Predictions of a model fitted to DFT for real and hypothetical materials (not simulated directly):

Fe3Li5O8 (C2) was studied in ML-r2SCAN+U, where its ΔEf equals -1.88 eV atom⁻¹. a stack with a mixed oxide of lithium (50%) and bismuth (50%) between amorphous SiO2 and amorphous HfO2 was studied in ML-r2SCAN (remark: a learned potential made the glass; this method failed a lab check; the HfO2 is largely crystalline), where its Vt shift equals -0.945 V.